Machine-learning estimates, not calculations

ML-r2SCAN+rVV10 run on P63/m Nb3S4(10-10) deposited on Fm-3m Pd(100) finished: work of separation = 2.35 J/m²
ML-r2SCAN+rVV10 run on I4/mcm Fe2B(101) deposited on R-3m Bi2Se3(0001) (remark: this method failed a lab check: work of separation) finished: work of separation = 1.15 J/m²
ML-r2SCAN+rVV10 run on Pm-3m TiTc(100) deposited on I41/a ZrGeO4(001) (remark: this method failed a lab check: work of separation) finished: work of separation = 1.85 J/m²
ML-r2SCAN+rVV10 run on P42/nmc Nb4O5(100) deposited on Pnma Sb2S3(100) (remark: this method failed a lab check: work of separation) finished: work of separation = 2.31 J/m²
ML-r2SCAN+rVV10 run on Pm-3m AuZn(100) deposited on P-3m1 Ac2O3(01-11) (remark: this method failed a lab check: work of separation) finished: work of separation = 1.21 J/m²
ML-r2SCAN+rVV10 run on Im-3m Cr(100) deposited on Pnma Nb2C(100) finished: work of separation = 3.59 J/m²
ML-r2SCAN+rVV10 run on Pm-3n Mo3Ga(110) deposited on I4/mcm W5Si3(110) finished: work of separation = 5.35 J/m²
ML-r2SCAN+rVV10 run on R-3c LaCuO3(01-12) deposited on I4/mmm Pt2Si(100) finished: work of separation = 2.99 J/m²